Estimates for ideal, clean interfaces

{"compound": "hexagonal TaS2(0001) on an orthorhombic InPO4(001) substrate", "method": "ML-estimated r²SCAN+rVV10", "remark": "this method failed a lab check: work of separation", "work of interfacial separation [J/m2]": 0.5}
{"compound": "Mg(0001)/Ti-terminated Ti5Si3(0001)", "method": "ML-estimated r²SCAN+rVV10", "remark": "this method has passed no lab check, and failed one on pairs that react", "work of separation (WoS) [J/m2]": 1.8}
{"compound": "P-6m2 TaN(10-10) on Fm-3m PbS(110)", "method": "ML-estimated r²SCAN+rVV10", "remark": "this method failed a lab check: work of separation", "work of interfacial separation [J/m2]": 0.7}
{"compound": "B2 YAg(110) on a rhombohedral Bi(01-12) substrate", "method": "ML-estimated r²SCAN+rVV10", "work of interfacial separation [J/m2]": 1.7}
{"compound": "cubic CaO(100) on a cubic Rb2O(100) substrate", "method": "ML-estimated r²SCAN+rVV10", "work of interfacial separation [J/m2]": 0.3}
{"compound": "hexagonal ZrB2(11-20) on a MAX-phase Ti2GaN(10-11) substrate", "method": "ML-estimated r²SCAN+rVV10", "work of interfacial separation [J/m2]": 3.2}
{"compound": "stannite Cu2CdSnTe4(001) on an orthorhombic RuSb2(010) substrate", "method": "ML-estimated r²SCAN+rVV10", "work of interfacial separation [J/m2]": 0.6}
{"compound": "tetragonal FePt(001) on a rhombohedral PdCoO2(0001) substrate", "method": "ML-estimated r²SCAN+rVV10", "work of interfacial separation [J/m2]": 4.7}
{"compound": "hexagonal WN(0001) on a monoclinic HfO2(10-1) substrate", "method": "ML-estimated r²SCAN+rVV10", "remark": "this method failed a lab check: work of separation", "work of interfacial separation [J/m2]": 2.3}
{"compound": "bcc Mo(100) on an orthorhombic PdSi(101) substrate", "method": "ML-estimated r²SCAN+rVV10", "work of interfacial separation [J/m2]": 4.1}
{"compound": "R-3c Fe2O3(0001) on P-3m1 CaI2(0001)", "method": "ML-estimated r²SCAN+rVV10", "work of interfacial separation [J/m2]": 0.3}
{"compound": "tetragonal FeF2(101) on an orthorhombic SiSe2(100) substrate", "method": "ML-estimated r²SCAN+rVV10", "work of interfacial separation [J/m2]": 0.2}
{"compound": "cubic Mo3Si(110) on a cubic BaSe(100) substrate", "method": "ML-estimated r²SCAN+rVV10", "remark": "this method failed a lab check: work of separation", "work of interfacial separation [J/m2]": 1.4}
{"compound": "Pm-3m NbIr3(100) on I4/mmm KAgO(110)", "method": "ML-estimated r²SCAN+rVV10", "remark": "this method failed a lab check: work of separation", "work of interfacial separation [J/m2]": 1.2}
{"compound": "I41/amd YSi2(103) on Pmmn RuB2(100)", "method": "ML-estimated r²SCAN+rVV10", "work of interfacial separation [J/m2]": 2.7}
{"compound": "cubic Sc3InN(110) on a cubic LuPd(100) substrate", "method": "ML-estimated r²SCAN+rVV10", "work of interfacial separation [J/m2]": 2.5}
{"compound": "orthorhombic HfTe5(010) on a tetragonal TiAl3(101) substrate", "method": "ML-estimated r²SCAN+rVV10", "work of interfacial separation [J/m2]": 1.1}
{"compound": "Fm-3m Al(111) on P2/c MgWO4(010)", "method": "ML-estimated r²SCAN+rVV10", "remark": "this method failed a lab check: work of separation", "work of interfacial separation [J/m2]": 0.6}
{"compound": "fcc Au(110) on a tetragonal FePt(101) substrate", "method": "ML-estimated r²SCAN+rVV10", "work of interfacial separation [J/m2]": 2.6}
{"compound": "tetragonal AlGaAs2(100) [zincblende (110)] on a tetragonal SrHCl(001) substrate", "method": "ML-estimated r²SCAN+rVV10", "work of interfacial separation [J/m2]": 0.2}
{"compound": "P-3m1 Ag2F(01-11) on I-42m Cu2CdSiTe4(001)", "method": "ML-estimated r²SCAN+rVV10", "remark": "this method failed a lab check: work of separation", "work of interfacial separation [J/m2]": 0.8}
{"compound": "bcc W(100) on a monoclinic Ta2O5(110) substrate", "method": "ML-estimated r²SCAN+rVV10", "remark": "this method failed a lab check: work of separation", "work of interfacial separation [J/m2]": 2.4}
{"compound": "cubic Cu3VS4(100) on an anti-Ruddlesden–Popper Ca4Bi2O(001) substrate", "method": "ML-estimated r²SCAN+rVV10", "work of interfacial separation [J/m2]": 1}
{"compound": "CsCl-type YbIn(110) on a rhombohedral NdAlO3(0001) substrate", "method": "ML-estimated r²SCAN+rVV10", "remark": "this method failed a lab check: work of separation", "work of interfacial separation [J/m2]": 1.5}
{"compound": "tetragonal Mo2B(001) on a cubic RuAl(100) substrate", "method": "ML-estimated r²SCAN+rVV10", "work of interfacial separation [J/m2]": 6.3}
{"compound": "orthorhombic CuSbS2(001) on an orthorhombic CsCuO(010) substrate", "method": "ML-estimated r²SCAN+rVV10", "work of interfacial separation [J/m2]": 0.5}
{"compound": "hexagonal FeSn(10-10) on a TaN(10-10) (P-62m) substrate", "method": "ML-estimated r²SCAN+rVV10", "work of interfacial separation [J/m2]": 2.9}
{"compound": "CuPd(110)/rutile-structured SiO2(110)", "method": "ML-estimated r²SCAN+rVV10", "remark": "this method failed a lab check: a work of adhesion's change between two substrates", "work of separation (WoS) [J/m2]": 0.8}
{"compound": "oP10-CrB4(001) on a trigonal Ti2O(0001) substrate", "method": "ML-estimated r²SCAN+rVV10", "work of interfacial separation [J/m2]": 5.4}
{"compound": "Pm-3n Nb3Au(100) on P21/c Pd7Se2(10-1)", "method": "ML-estimated r²SCAN+rVV10", "work of interfacial separation [J/m2]": 4.1}
{"compound": "L21 Co2FeAl(100) on a tetragonal CaHCl(001) substrate", "method": "ML-estimated r²SCAN+rVV10", "remark": "this method failed a lab check: work of separation", "work of interfacial separation [J/m2]": 0.6}
{"compound": "tetragonal Ca4As2O(101) on a trigonal SrMg2Sb2(0001) substrate", "method": "ML-estimated r²SCAN+rVV10", "work of interfacial separation [J/m2]": 1.1}